Note: every value here is a machine-learned estimate of the named method's result; none was calculated or measured. Some random noise has been added.

Question: For substitutional Al on the W site adjacent to the Li-on-W substitution in WS2 (P63/mmc) (remark: all defects neutral), what is the binding energy in estimated HSE06? Answer: about 0.76 eV.
Modelling LiF(110) (rock salt structure) covered first with 13.4 Cl atoms per square nanometre and then with Nb(110) (remark: this method failed a lab check: a work of adhesion's change between two substrates) with estimated r2SCAN+rVV10, one finds that the relaxed separation work (lower of the values for leaving the impurity on the film or on the substrate) is 0.19 J/m².
The predicted defect-pair binding energy (all species neutral, positive for attraction) for Ta on the Ge sublattice and substitutional Ni on the Ge site side by side in SiGe, ordered as zinc blende (the real alloy is random), using estimated HSE06, is about 1.48 eV.
Estimated r2SCAN interface segregation energy (referenced to the dopant inside the semiconductor, negative if the best interface site attracts it) for Pt3Sn on Si(001) with the Sb-on-Si substitution at the interface (remark: an idealized interface): about -1.27 eV.
The estimated r2SCAN interface segregation energy (referenced to the dopant inside the semiconductor, negative if the best interface site attracts it) for C occupying one Ge site at an interface site in the amorphous Tm0.9Zn0.1O1.45/Ge(001) stack (remark: an idealized interface; a learned potential made the glass) is about -0.8 eV.
Density functional theory with estimated r2SCAN puts the bulk-to-interface transfer energy (dopant energy at the best interface site minus that in the semiconductor) for an interface between TiAl (L10) and Si(110) containing B at an interstitial site (remark: an idealized interface) at -3.68 eV.
According to estimated HSE06, the association energy (energy released on pairing, with all species neutral) for the Cu interstitial and B occupying one Ge site side by side in GeO2 (P3121) equals about 5.3 eV.
